Calculated results with some random noise added

{"compound": "tetragonal rutile SnO₂", "system": "Ta_Sn–V_Sn complex", "method": "approximate hybrid DFT (HSE06)", "remark": "the host may rearrange around Ta_Sn–v_Sn(0); Ta_Sn–v_Sn can rearrange into a lower defect; the host may rearrange around v_Sn(-1); v_Sn can rearrange into a lower defect", "binding energy (positive if they attract) (Ta_Sn(+1) + v_Sn(-1) → Ta_Sn–v_Sn(0)) [eV]": 2.01}
{"compound": "tetragonal SnO", "system": "Na_Sn–V_Sn complex", "method": "approximate hybrid DFT (HSE06)", "binding energy (positive if they attract) (between neutral defects) [eV]": -0.08}
{"compound": "sapphire (Al₂O₃)", "system": "C_Al–Cl_O complex", "method": "approximate hybrid DFT (HSE06)", "remark": "C_Al–Cl_O can rearrange into a lower defect", "binding energy (positive if they attract) (C_Al(+1) + Cl_O(+1) → C_Al–Cl_O(+2)) [eV]": 0.61}
{"compound": "ZB InP", "system": "Si_In–V_P complex", "method": "approximate hybrid DFT (HSE06)", "binding energy (positive if they attract) (Si_In(+1) + v_P(-1) → Si_In–v_P(0)) [eV]": 0.5}
{"compound": "InGaZnO₄ (indium gallium zinc oxide)", "space_group": "P2/m", "system": "Si_Ga–Fᵢ complex, ordered mixed crystal", "method": "approximate hybrid DFT (HSE06)", "remark": "Si_Ga–F_i(+2) can rearrange into a lower defect; Si_Ga–F_i can rearrange into a lower defect; the host may rearrange around Si_Ga–F_i(+2); F_i can rearrange into a lower defect", "binding energy (positive if they attract) (Fermi level at the valence band's top) [eV]": 0.11}
{"compound": "zircon-type HfSiO₄", "system": "Al_Si–Si_Hf complex", "method": "approximate hybrid DFT (HSE06)", "remark": "Al_Si–Si_Hf can rearrange into a lower defect", "binding energy (positive if they attract) (between neutral defects) [eV]": 0.39}
{"compound": "zincblende CdTe", "system": "Ag_Cd–As_Te complex", "method": "approximate hybrid DFT (HSE06)", "binding energy (positive if they attract) (Ag_Cd(0) + As_Te(-1) → Ag_Cd–As_Te(-1)) [eV]": 0.35}
{"compound": "wurtzite GaN", "space_group": "P6₃mc", "system": "Cd_Ga–Mg_Ga complex", "method": "approximate hybrid DFT (HSE06)", "binding energy (positive if they attract) (between neutral defects) [eV]": 0.64}
{"compound": "α-quartz SiO₂", "space_group": "P3₂21", "system": "Zr_Si–Oᵢ complex", "method": "approximate hybrid DFT (HSE06)", "binding energy (positive if they attract) (Zr_Si(0) + O_i(-1) → Zr_Si–O_i(-1)) [eV]": 1.25}
{"compound": "HfZrO4", "space_group": "Pc", "system": "Al on Zr's site next to La on Zr's site, an ordered alloy", "method": "approximate hybrid DFT (HSE06)", "remark": "the host may rearrange around Al_Zr–La_Zr(0)", "binding energy (positive if they attract) (between neutral defects) [eV]": 1.43}
{"compound": "monoclinic ZrO₂", "system": "Hf_Zr–V_Zr complex", "method": "approximate hybrid DFT (HSE06)", "remark": "the host may rearrange around Hf_Zr–v_Zr(0); Hf_Zr–v_Zr can rearrange into a lower defect; the host may rearrange around v_Zr(0); v_Zr can rearrange into a lower defect", "binding energy (positive if they attract) (Hf_Zr(0) + v_Zr(0) → Hf_Zr–v_Zr(0)) [eV]": -0.2}
{"compound": "rhombohedral perovskite LaAlO₃", "system": "F_O–V_La complex", "method": "approximate hybrid DFT (HSE06)", "binding energy (positive if they attract) (F_O(+1) + v_La(0) → F_O–v_La(+1)) [eV]": -0.01}